# Output of a DFT surrogate for materials that may not exist

| Compound | Space group | Method | Result |
|---|---|---|---|
| hexagonal Y-Rh-Al compound Y6RhAl2 | P-62m, hexagonal | ML-r2SCAN meta-GGA | bulk modulus 59 GPa |
| triclinic CaMg2Mn8PO16 | P-1, triclinic | ML-r2SCAN+U and HSE06 | electronic permittivity 4.21 |
| rhombohedral strontium palladium selenide (Sr4PdSe3) | R-3m, rhombohedral | ML-r2SCAN meta-GGA | formation energy -1.88 eV per atom |
| hexagonal BPd8Au6 | P-6m2, hexagonal | ML-r2SCAN meta-GGA | bulk modulus 167 GPa |